Values estimated by a neural network for real and hypothetical materials (not first-principles results).

With ML-r²SCAN, we obtain for orthorhombic Ta₃Zn₉Br₂O₁₄F₃ (space group #57) a predicted min. direct gap of 2.9 eV.

With ML-r²SCAN, we obtain for hexagonal terbium nickel antimonide (Tb₆NiSb₂) (space group #189) a visible transmittance T_vis at a film thickness of 10 nm of 35 %.

Calculations on ZrSb2 (space group P4/nmm) with ML-r²SCAN yield a total density of states (TDOS) at E_F of 0.35 per eV per atom.

With ML-r²SCAN, we obtain for trigonal Ba-Pd-Pt-Rh compound Ba₆Pd₄Pt₉Rh (space group #163) a volume-normalized absorption cross section of a small nanosphere in water (400–700 nm) of 16 μm²/μm³.